Surrogate-model predictions

At the ML-predicted HSE06 hybrid DFT level, As on Al's site next to interstitial Cu in α-Al2O3 [R-3c] shows a pairing energy for As_Al^{-2} + Cu_i^{+1} → (As_Al–Cu_i)^{-1} (isolated defects minus complex) of 1.94 eV.

At the estimated HSE06 hybrid DFT level, a complex of an Al vacancy defect and Sb on the Al site in zinc-blende AlAs [#216] shows a pairing energy for neutral defects (isolated defects minus complex) of 2.3 eV.